Predictions of a model fitted to DFT for materials that may not exist (not simulated directly).

monolayer ZrS3 on Al(100) by ML-r²SCAN+rVV10 with HSE06 band edges (remark: this method failed a lab check) => electron barrier 0.11 eV
Ag (111)/1L GeSe contact by ML-r²SCAN+rVV10 with HSE06 band edges (remark: this method failed a lab check) => electron barrier 0.84 eV
NiTe$_2$/1L SnO contact by ML-r²SCAN+rVV10 with HSE06 band edges (remark: this method failed a lab check) => electron barrier 2.08 eV
Sb (0001)/1L GaTe contact by ML-r²SCAN+rVV10 with HSE06 band edges (remark: this method failed a lab check) => electron barrier 0.53 eV
Sb (01$\bar{1}$2)/1L MoTe$_2$ contact by ML-r²SCAN+rVV10 with HSE06 band edges (remark: this method failed a lab check) => electron barrier 0.53 eV
MoSi$_2$ (110)/1L phosphorene contact by ML-r²SCAN+rVV10 with HSE06 band edges (remark: this method failed a lab check) => electron barrier 0.50 eV
Pt (100)/1L phosphorene contact by ML-r²SCAN+rVV10 with HSE06 band edges (remark: this method failed a lab check) => electron barrier 0.28 eV
W (100)/1L Bi$_2$Se$_3$ contact by ML-r²SCAN+rVV10 with HSE06 band edges (remark: this method failed a lab check) => electron barrier -0.48 eV
RhTe$_2$/1L MoSi$_2$N$_4$ contact by ML-r²SCAN+rVV10 with HSE06 band edges (remark: this method failed a lab check) => electron barrier 1.43 eV
monolayer PdS2 on Os(0001) by ML-r²SCAN+rVV10 with HSE06 band edges (remark: this method failed a lab check) => electron barrier 0.80 eV
NbSe$_2$/1L WSSe (S side down) contact by ML-r²SCAN+rVV10 with HSE06 band edges (remark: this method failed a lab check) => electron barrier 1.48 eV
monolayer arsenene on TaN(110) by ML-r²SCAN+rVV10 with HSE06 band edges (remark: this method failed a lab check) => electron barrier 0.92 eV
Os (0001)/1L GaS contact by ML-r²SCAN+rVV10 with HSE06 band edges (remark: this method failed a lab check) => electron barrier 0.78 eV
NiTe$_2$/1L InSe contact by ML-r²SCAN+rVV10 with HSE06 band edges (remark: this method failed a lab check) => electron barrier 0.55 eV
IrTe$_2$/1L Bi$_2$Se$_3$ contact by ML-r²SCAN+rVV10 with HSE06 band edges (remark: this method failed a lab check) => electron barrier -0.40 eV
NbN (100)/1L HfSe$_2$ contact by ML-r²SCAN+rVV10 with HSE06 band edges (remark: this method failed a lab check) => electron barrier 0.15 eV